Surrogate-model predictions for materials that may not exist.

Formula  Space group  Method  Result
trigonal Cs3DyV2O8  P-3m1  ML-HSE06  high-frequency dielectric constant ε_∞ 3.12
monoclinic Ag3ScCl6  P2_1/c  ML-r2SCAN  high-frequency dielectric constant ε_∞ 4.03
tetragonal KGaSiO4  P-42m  ML-HSE06  high-frequency dielectric constant ε_∞ 2.43
Pb2AlPS5  Cmc21  ML-HSE06  high-frequency dielectric constant ε_∞ 7.56
CaZnCr2F12  P3  ML-r2SCAN  high-frequency dielectric constant ε_∞ 2.58
orthorhombic Sr5Sb4RhBr3O12  Ibca  ML-r2SCAN and HSE06  high-frequency dielectric constant ε_∞ 4.23
tetragonal Sr2ZrO4  P4_2/ncm  ML-HSE06  high-frequency dielectric constant ε_∞ 3.64
Sr4As2S  I-42d  ML-HSE06  high-frequency dielectric constant ε_∞ 6.75
triclinic LiGaSiSbO6  P-1  ML-r2SCAN  ion-clamped dielectric constant (r²SCAN) 3.53
cubic ZrW2S8  P2_13  ML-r2SCAN  ion-clamped dielectric constant (r²SCAN) 6.64
orthorhombic CaMg14VO16  Pmmm  ML-PBEsol+U  high-frequency dielectric constant ε_∞ 3.39
KNa2BO3  Pmmn  ML-r2SCAN  high-frequency dielectric constant ε_∞ 2.39
monoclinic Cs3Yb2Gd3Be3F24  P2_1/m  ML-PBEsol+U  high-frequency dielectric constant ε_∞ 2.40
orthorhombic KYMgTe3  Cmcm  ML-HSE06  high-frequency dielectric constant ε_∞ 5.59
tetragonal NaPb4LaSe6  I4_1/amd  ML-r2SCAN  ion-clamped dielectric constant (r²SCAN) 11.9
rhombohedral Li2Ga3SbO8  R-3m  ML-r2SCAN  ion-clamped dielectric constant (r²SCAN) 3.44
tetragonal MnSi3Sn3C5N2  I-4m2  ML-r2SCAN  ion-clamped dielectric constant (r²SCAN) 8.4
RbPbI3  Pnma  ML-r2SCAN and r2SCAN+rVV10  high-frequency dielectric constant ε_∞ 4.61
La6Al2GeO14  P3  ML-HSE06  high-frequency dielectric constant ε_∞ 3.71
Ba4Cu8As7PO32  Pc  ML-HSE06  high-frequency dielectric constant ε_∞ 3.34
orthorhombic Ba3SrS4  Cmmm  ML-HSE06  high-frequency dielectric constant ε_∞ 4.28
tetragonal CaInFeO4  I4mm  ML-r2SCAN+U and HSE06  high-frequency dielectric constant ε_∞ 4.29
Mg4HfN4  Cmcm  ML-r2SCAN  high-frequency dielectric constant ε_∞ 5.29
MgBr2·2H2O  C2/m  ML-HSE06  high-frequency dielectric constant ε_∞ 2.71